Machine-learning estimates, not calculations

crystal; functional; remark; separation work [J/m^2]
NiSb (10-11)/SrAgP (10-10) junction; estimated r²SCAN+rVV10; this method failed a lab check: work of separation; 1.46
IrSi (011)/Cu₃Ge (100) junction; estimated r²SCAN+rVV10; -; 2.5
rhombohedral CuAlO₂ (01-12)/BaSnO₃ (100) junction; estimated r²SCAN+rVV10; -; 2.01
Fd-3m Gd2Ti2O7(100) on P42/mmc PtS(101); estimated r²SCAN+rVV10; -; 1.4
Pm-3m HfRu(111) on P42/mnm RuO2(100); estimated r²SCAN+rVV10; -; 3.72
Nb₃Sn (110)/AlInAs₂ (100) [zincblende (110)] junction; estimated r²SCAN+rVV10; this method failed a lab check: work of separation; 2.62
ThRh₃ (100)/LaZn₅ (10-10) junction; estimated r²SCAN+rVV10; -; 4.52
P63mc GaN(11-20) on I4/mmm Ba4Sb2O(001); estimated r²SCAN+rVV10; -; 0.98
Cu₃Al (021)/YB₂ (10-10) junction; estimated r²SCAN+rVV10; -; 3.49
Nb₃B₄ (001)/SrF₂ (110) junction; estimated r²SCAN+rVV10; this method failed a lab check: work of separation; 0.69
Na (111)/Ti₃AlN (110) junction; estimated r²SCAN+rVV10; -; 1.17
BP (110)/BeAl₂O₄ (010) junction; estimated r²SCAN+rVV10; -; 1.48